Surrogate-model predictions

Compound, Method, Remark, W_sep [J/m^2]
Fm-3m Li2S(111) on P63/mmc MoS2(0001), surrogate r2SCAN+rVV10, -, 0.28
P6/mmm ThNi2(10-11) on top of Cmcm Pd3Te2(010), surrogate r2SCAN+rVV10, -, 2.67
I-4 Cu2ZnSnS4(001) on top of R-3m RbLaO2(10-14), surrogate r2SCAN+rVV10, -, 1.12
C2/m CuAl(001) on Pm-3m VRh3(100), surrogate r2SCAN+rVV10, -, 4.24
P-31m Ta2N(10-10) on top of I4/mcm Nb5Si3(100), surrogate r2SCAN+rVV10, -, 4.58
V(110) on MoO2(−101) (tugarinovite structure), surrogate r2SCAN+rVV10, "this method has passed no lab check, and failed one on pairs that react", 4.62
I4/mmm CaO2(001) on top of Pnma Ba3GeO(010), surrogate r2SCAN+rVV10, -, 0.92
P63/mmc Hf3Al3C5(0001) on top of Pnna SnWO4(010), surrogate r2SCAN+rVV10, this method failed a lab check: work of separation, 1.4